Learned estimates of DFT results for possibly hypothetical materials.

We ran ML-r²SCAN+rVV10 on YMn7Si3Ge6 [P63/mmc] and found that its shear modulus is 104 GPa.

When non-crystalline Fe66Co15Ni8Si11 is calculated with ML-r²SCAN (remark: a learned potential made the glass), the density is 7.57 g/cm³.

We ran ML-r²SCAN+rVV10 on amorphous Si83Al17 oxynitride with 74% N (remark: a learned potential made the glass) and found that its Young's modulus is 214 GPa.

When ZnTe/Cd0.5625Mg0.4375Te on CdTe(001) is calculated with ML-HSE06 + SOC (remark: this method failed a lab check), the electron barrier from the first layer into the second is 0.03 eV.

We ran ML-r²SCAN+rVV10 on amorphous N48H11Si41 at 1.552 g/cm³ (remark: a learned potential made the glass) and found that its Young's modulus is 77 GPa.

When trigonal Na1 Nb1 O3 [#163] is calculated with ML-r²SCANh (remark: without LO-TO splitting), the top optical phonon is 825 cm⁻¹.

When the (11-21) facet of trigonal Al2 C2 Ti3 V1 [#156] is calculated with ML-r²SCAN, the adsorption energy of OH by r2SCAN is -2.55 eV.

When monoclinic C3H6N4O3 [#15] is calculated with ML-r²SCAN+rVV10, the predicted band gap is 3.73 eV.

When triclinic Ga7 Hg3 Mo1 S7 Se7 [#1] is calculated with ML-r²SCAN, the shear modulus is 19.1 GPa.

We ran ML-r²SCAN+rVV10 with HSE06 band edges on Pd(100)/PtO2(110) (remark: this method failed a lab check) and found that its electron barrier is 0.94 eV.

When nitrogen-site oxygen (ON) in orthorhombic Lu1 N8 Sc5 W1 [#71] is calculated with ML-r²SCAN with HSE06 band edges (remark: further charges may be stable), the transition level above valence band (+1/0) is 1.12 eV.

When orthorhombic Br4 Cd1 Cs2 [#62] is calculated with ML-r²SCAN+rVV10 (remark: without LO-TO splitting), the top optical phonon is 201 cm⁻¹.